Estimated by a model fitted to DFT

Ga(010)/AlF$_{3}$(11$\bar{2}$0) interface
functional: surrogate r²SCAN+rVV10
remark: this method failed a lab check: a work of adhesion's change between two substrates
W$_{sep}$: 0.3 J/m2